Properties predicted by machine learning for real and hypothetical materials (not first-principles results):

formula & space group & case & method & remark & result \\
\hline
Fm$\bar{3}$m palladium (111)/I4/mmm Ba$_2$ZrO$_4$ (001) interface & - & - & ML-r2SCAN+rVV10 with HSE06 band edges & this method failed a lab check & electron barrier 2.18 eV \\
AgNb$_4$S$_8$ & P6$_3$/mmc, #194 & - & ML-hybrid DFT (HSE06) & - & estimated band gap 0.00 eV \\
NbNi2Cu & Pmmn & (001) surface & ML-DFT (r2SCAN) & - & surface energy 2.20 J/m2 \\
Co7Ag4As6 & Im-3m & (211) surface & ML-DFT (r2SCAN) & - & work function 4.54 eV \\
Pnnm NiSb2(110) on Pm-3m BaSnO3(110) & - & - & ML-r2SCAN+rVV10 & this method failed a lab check & work of separation 1.14 J/m² \\
Y2CuAu3 & Cm & (110) surface & ML-RPBE & - & adsorption energy of O by RPBE -1.05 eV \\
orthorhombic perovskite-type yttrium orthoaluminate (010) with a thallium (0001) overlayer & - & - & ML-r2SCAN+rVV10 & this method failed a lab check & work of separation 1.22 J/m² \\
RhCuSi & Cm, #8 & - & ML-DFT (PBEsol) & - & energy of formation -0.53 eV/atom \\